Machine-learning estimates, not calculations

P63/mmc La(0001) on I4/mcm Nb5Ge3(110) was studied in surrogate r²SCAN+rVV10, where its interfacial work of separation equals 2.9 J/m2.

LaRh (111) on top of In (001) was studied in surrogate r²SCAN+rVV10, where its interfacial work of separation equals 1.9 J/m2.

SrO (100) on top of Cu3VSe4 (100) was studied in surrogate r²SCAN+rVV10, where its interfacial work of separation equals 1 J/m2.

CaGeN2 (001) on top of SmSF (001) was studied in surrogate r²SCAN+rVV10, where its interfacial work of separation equals 1.4 J/m2.

an Y (0001) coating on SrMoO4 (112) was studied in surrogate r²SCAN+rVV10 (remark: this method failed a lab check: a work of adhesion's change between two substrates), where its interfacial work of separation equals 2.3 J/m2.

Cu3Al (100) on top of TiS2 (0001) was studied in surrogate r²SCAN+rVV10 (remark: this method failed a lab check: work of separation), where its interfacial work of separation equals 1.1 J/m2.

Within surrogate r²SCAN+rVV10, P42/n Ag4SiO4(111) on R3m GeTe(11-20) is found to have an interfacial work of separation of 0.9 J/m2.

Within surrogate r²SCAN+rVV10, Zr3Te (110) on top of LaOF (100) (remark: this method failed a lab check: work of separation) is found to have an interfacial work of separation of 1.6 J/m2.